Machine-learning estimates for real and hypothetical materials

According to ML-r²SCAN, Zr6PtPd [#139] has a Poisson ratio of 0.324.
At the ML-r²SCAN level, chi-phase Sc5Re24 shows a cohesion energy of 7.38 eV per atom.
According to ML-r²SCAN+U, NaAc2SO6 [#148] has a c-axis hole mass m_h,c of 3.3 mₑ.
According to ML-r²SCAN, La2PdAl [#38] has a N(E_F) with SOC of 0.89 per eV per atom.
According to ML-r²SCAN, Mo5V2Si6C3 [Cmmm] has a volume per atom of 12.1 Å³ per atom.
According to ML-r²SCAN, U6Al2Ni9Pd [#47] has a maximum sphere-projected spin moment of 1.74 μB.
According to ML-HSE06, Na3TmS3 [#11] has a volume per atom of 22.8 Å³ per atom.
According to ML-r²SCAN, ZrGe2O6 [C2/c] has a 66 component of the elastic stiffness tensor in Voigt notation of 44.2 GPa.
According to ML-r²SCAN+rVV10 with HSE06 band edges, P-3m1 Pr2O2Se(0001)/Cmc21 BaZnF4(010) (remark: 4f levels left out) has an E_c(Pr2O2Se) - E_c(BaZnF4) of 0.32 eV.
At the ML-r²SCAN level, Zr12AlZn3Fe2Ge22 [#38] shows an imaginary part of the interband dielectric function at 1.5 eV of 30.0.
According to ML-r²SCAN, La2Zn3Pd [#166] has a smallest principal Drude plasma energy ħω_p of 3.92 eV.
According to ML-r²SCAN, a neutral Va_La center in Cs11La13N2Sb3S20 [#6] has a M_tot(with vacancy) − M_tot(pristine) of 0.019 μB.
At the ML-r²SCAN+SOC level, In6Ga5Ag9TeSe19 [#2] shows a conduction-band spin splitting Δ_c of 0.0 meV.
At the ML-r²SCAN+rVV10 level, K2MoSe4 [Pnma] (at 300 K) shows a cutoff frequency for 50% of the phonon heat transport of 25.6 1/cm.
According to ML-r²SCAN, Sr4Ru3Ge [Pmm2] has an energy of formation including the spin-orbit interaction of -0.11 eV per atom.
According to ML-r²SCAN, La7Sb4Ir2Pd [#187] has a R at λ = 550 nm of 42.9 %.